Approximate values from a learned model for known or invented materials (not calculations)

crystal & functional & remark & formation energy relative to the pure elements [eV atom⁻¹] \\
\hline
amorphous Si78Zr22 oxynitride with 36% N & ML-r2SCAN+rVV10 & a learned potential made the glass & -2.3 \\
a-As$_{70}$Ga$_{8}$In$_{4}$Se$_{18}$ & ML-r2SCAN+rVV10 & a learned potential made the glass & -0.1 \\
a-Zr$_{0.46}$Zn$_{0.3}$Al$_{0.16}$Ta$_{0.08}$O$_{1.66}$ & ML-r2SCAN+rVV10 & a learned potential made the glass & -3.1 \\
amorphous P17Ge11Se72 & ML-r2SCAN+rVV10 & a learned potential made the glass & 0.0 \\
a-Al$_{0.61}$Mg$_{0.18}$Zr$_{0.12}$Si$_{0.09}$O$_{x}$N$_{y}$ (N/(N+O) = 0.43) & ML-r2SCAN+rVV10 & a learned potential made the glass & -2.3 \\
amorphous As35W10Si10Te45 & ML-r2SCAN+rVV10 & a learned potential made the glass & 0.0 \\
a-Si–C–N–H (25 at.% Si, 64 at.% C, 5 at.% N and 6 at.% H, mass density 2.413 g cm⁻³) & ML-r2SCAN+rVV10 & a learned potential made the glass & 0.3 \\
a-B$_{0.78}$Ta$_{0.22}$O$_{1.72}$ & ML-r2SCAN+rVV10 & a learned potential made the glass & -2.6 \\
a-As$_{14}$B$_{67}$Ge$_{19}$ & ML-r2SCAN+rVV10 & a learned potential made the glass & 0.1 \\
a-Si$_{0.76}$Al$_{0.24}$O$_{x}$N$_{y}$ (N/(N+O) = 0.48) & ML-r2SCAN+rVV10 & a learned potential made the glass & -2.0 \\
a-Si$_{0.53}$K$_{0.36}$Na$_{0.11}$O$_{1.295}$ & ML-r2SCAN+rVV10 & a learned potential made the glass & -2.7 \\
a-As$_{31}$Ge$_{41}$Si$_{8}$Te$_{20}$ & ML-r2SCAN+rVV10 & a learned potential made the glass & 0.1 \\